- Gd2HfN3 (Immm, no. 71), neutral point defect V_N, N-rich conditions: ML-r²SCAN defect formation enthalpy ΔHf 4.08 eV
- LiLu2Sc3O8 (P4332, no. 212), neutral point defect V_O, O-rich conditions: ML-r²SCAN defect formation enthalpy ΔHf 7.00 eV
- Mo4AlIr3 (Pmm2, no. 25), neutral point defect V_Al, Al-rich conditions: ML-r²SCAN defect formation enthalpy ΔHf 3.24 eV
- VCaO2 (P63/mmc), neutral V vacancy, V-rich: ML-r²SCAN defect formation enthalpy ΔHf 1.04 eV
- KBaNbS4 (R3, no. 146), neutral point defect V_Ba, Ba-rich conditions: ML-r²SCAN+rVV10 defect formation enthalpy ΔHf 7.57 eV
- Na2S3 (C2, no. 5), neutral point defect V_S, S-rich conditions: ML-r²SCAN+rVV10 defect formation enthalpy ΔHf 0.44 eV
- LaAuO3 (I4/mcm, no. 140), neutral point defect V_O, O-rich conditions: ML-r²SCANh defect formation enthalpy ΔHf 2.26 eV
- Fr2V4O11 (C2/m, no. 12), neutral point defect Vac_O, O-rich conditions: ML-r²SCAN+rVV10 defect formation enthalpy ΔHf 2.40 eV